Surrogate-model predictions

trigonal Sc2C(0001) grown on hexagonal ZrB2(0001) / ML-r2SCAN+rVV10 / work of separation per unit area 6.6 J/m2